# A fitted model's guesses for materials that may not exist (not simulated directly)

| Compound | Space group | Case | Functional | Remark | Result |
|---|---|---|---|---|---|
| In2GeSe4 | C2/m | - | ML-r2SCAN+rVV10 | - | bulk modulus B0 52 GPa |
| Rb2CaBr4 | I4/mmm | - | ML-r2SCAN+rVV10 | - | electron band mass 0.39 m₀ |
| UAsS | #129 | - | ML-r2SCAN | - | plasma frequency 4.00 eV |
| P-3m1 Ti2O(01-11) on P41212 SiO2(001) | - | - | ML-r2SCAN+rVV10 with HSE06 band edges | this method failed a lab check | electron Schottky barrier 2.73 eV |
| SrNi2AsN | #63 | (150) facet | ML-r2SCAN | - | surface formation energy 0.87 J/m² |
| SrAgScF6 | #163 | - | ML-r2SCAN | without LO-TO splitting | highest-frequency Γ mode without LO–TO splitting 518 1/cm |
| Tm3Au3Bi4 | #217 | - | ML-r2SCAN+rVV10 | - | electron band mass 0.212 m₀ |
| RbBiS2 | #140 | - | ML-HSE06 | - | optical permittivity ε_opt 5.93 |
| Ta2Ni (110) contact to AgTaF6 (001) | - | - | ML-r2SCAN+rVV10 with HSE06 band edges | this method failed a lab check | electron Schottky barrier 1.12 eV |
| Ba2Pt6GaAs | R-3m | (11-23) surface | ML-PBEsol | - | electron work function 3.86 eV |
| Mn7Ru6 | #166 | - | ML-r2SCAN | - | heat of formation -0.03 eV atom⁻¹ |
| P6Se11S83 glass (at.%) | - | - | ML-r2SCAN+rVV10 | a learned potential made the glass | mass density (ρ) 2.24 g cm⁻³ |
| Mg2AgSnAt6F5 | R-3 | (11-20) surface | ML-r2SCAN | - | surface formation energy 0.14 J/m² |
| ScAl24P3O43 | #33 | - | ML-r2SCAN | - | modulus of rigidity (G) 114 GPa |
| crystalline TaYN2 on amorphous ZrO2 with 7 O/nm² between them | - | - | ML-r2SCAN | a learned potential made the glass; this method failed a lab check | effective workfunction Φ_eff 3.77 eV |
| BaPuO2N | #123 | migration of the O vacancy, ion charge: -2, path: the easiest | ML-r2SCAN on a learned potential's paths | - | migration barrier 0.71 eV |